* Hf<sub>3</sub>SnTe<sub>2</sub>O<sub>13</sub> (space group P2<sub>1</sub>/c), temperature: 300: ML-DFT-r2SCAN direction-averaged phonon thermal conductivity of the isotopically pure crystal at 300 K from the Boltzmann transport equation with r2SCAN 3.5 W/(m·K)